Estimated by a model fitted to DFT

| Compound | Space group | Case | Theory | Binding energy (positive if they attract) (C_i(+4) + Fe_i(+3) → C_i–Fe_i(+7)) [eV] |
|---|---|---|---|---|
| monoclinic HfO2 | P21/c | C_i-Fe_i complex | surrogate HSE06 | -2.12 |